Yes — the room-temperature ML-estimated band gap E_g of STeP is 1.70 eV.

As a reference point, H<sub>0.05</sub>Ag<sub>2.95</sub>AsO<sub>4</sub> has an ML-estimated band gap of 2.4 electron volts.